Compound	Method	Remark	Result
β-AlIn0.5Ga0.5O3/β-Al0.75In0.5Ga0.75O3 interface grown on β-AlGaO3(−201)	an ML model of a dielectric-dependent hybrid+SOC	this method failed a lab check	barrier height for electrons going from β-AlIn0.5Ga0.5O3 to β-Al0.75In0.5Ga0.75O3 -0.1 eV
β-Al0.5In0.25Ga1.25O3/β-AlIn0.5Ga0.5O3 interface grown on β-Al1.25In0.5Ga0.25O3(010)	an ML model of a dielectric-dependent hybrid+SOC	this method failed a lab check	barrier height for electrons going from β-Al0.5In0.25Ga1.25O3 to β-AlIn0.5Ga0.5O3 -0.2 eV
Ba0.5Ca0.5TiO3/NaSbO3 interface grown on KNb0.5Sb0.5O3(001)	an ML model of a dielectric-dependent hybrid+SOC	this method failed a lab check	barrier height for electrons going from Ba0.5Ca0.5TiO3 to NaSbO3 -1.2 eV
SrSn0.25Ti0.75O3/LaAl0.25Sc0.75O3 interface grown on AgTaO3(001)	an ML model of a dielectric-dependent hybrid+SOC	this method failed a lab check	barrier height for electrons going from SrSn0.25Ti0.75O3 to LaAl0.25Sc0.75O3 2.6 eV
β-(Al0.375Ga0.625)2O3/β-Al1.25In0.5Ga0.25O3 interface grown on β-Al0.5Ga1.5O3(010)	an ML model of a dielectric-dependent hybrid+SOC	this method failed a lab check	barrier height for electrons going from β-Al0.75Ga1.25O3 to β-Al1.25In0.5Ga0.25O3 -0.5 eV
Ba0.5Pb0.5TiO3/KTa0.5Sb0.5O3 interface grown on KTaO3(001)	an ML model of a dielectric-dependent hybrid+SOC	this method failed a lab check	barrier height for electrons going from Ba0.5Pb0.5TiO3 to KTa0.5Sb0.5O3 1.1 eV
β-Al1.5In0.25Ga0.25O3/β-(Al0.375Ga0.625)2O3 interface grown on β-AlGaO3(−201)	an ML model of a dielectric-dependent hybrid+SOC	this method failed a lab check	barrier height for electrons going from β-Al1.5In0.25Ga0.25O3 to β-Al0.75Ga1.25O3 -0.4 eV
Sr0.5Ca0.5SnO3/YAl0.75Sc0.25O3 on SrZrO3(001)	an ML model of a dielectric-dependent hybrid+SOC	this method failed a lab check	barrier height for electrons going from Sr0.5Ca0.5SnO3 to YAl0.75Sc0.25O3 2.8 eV
LaLuO3/BaSnO3 interface grown on SrHf0.75Ti0.25O3(001)	an ML model of a dielectric-dependent hybrid+SOC	this method failed a lab check	barrier height for electrons going from LaLuO3 to BaSnO3 -4.0 eV
La0.5Bi0.5ScO3/SrSnO3 interface grown on Ba0.5Sr0.5TiO3(001)	an ML model of a dielectric-dependent hybrid+SOC	this method failed a lab check	barrier height for electrons going from La0.5Bi0.5ScO3 to SrSnO3 -0.8 eV
Ba0.5Sr0.5TiO3/CaSnO3 interface grown on SrTiO3(001)	an ML model of a dielectric-dependent hybrid+SOC	this method failed a lab check	barrier height for electrons going from Ba0.5Sr0.5TiO3 to CaSnO3 0.8 eV
Sr0.5Ca0.5TiO3/Sr0.5Pb0.5TiO3 on Ca0.5Pb0.5Zr0.5Ge0.5O3(001)	an ML model of a dielectric-dependent hybrid+SOC	this method failed a lab check	barrier height for electrons going from Sr0.5Ca0.5TiO3 to Sr0.5Pb0.5TiO3 -0.1 eV
β-Ga2O3/β-Al0.25In0.5Ga1.25O3 interface grown on β-Ga2O3(010)	an ML model of a dielectric-dependent hybrid+SOC	this method failed a lab check	barrier height for electrons going from β-Ga2O3 to β-Al0.25In0.5Ga1.25O3 -0.3 eV
KTa0.25Sb0.75O3/CaHfO3 on Ba0.5Pb0.5TiO3(001)	an ML model of a dielectric-dependent hybrid+SOC	this method failed a lab check	barrier height for electrons going from KTa0.25Sb0.75O3 to CaHfO3 3.9 eV
β-Al1.5Ga0.5O3/β-Ga2O3 on β-Al1.25Ga0.75O3(010)	an ML model of a dielectric-dependent hybrid+SOC	this method failed a lab check	barrier height for electrons going from β-Al1.5Ga0.5O3 to β-Ga2O3 -1.6 eV
β-Al0.5In0.25Ga1.25O3/β-Al1.25In0.25Ga0.5O3 on β-Al0.25Ga1.75O3(001)	an ML model of a dielectric-dependent hybrid+SOC	this method failed a lab check	barrier height for electrons going from β-Al0.5In0.25Ga1.25O3 to β-Al1.25In0.25Ga0.5O3 0.5 eV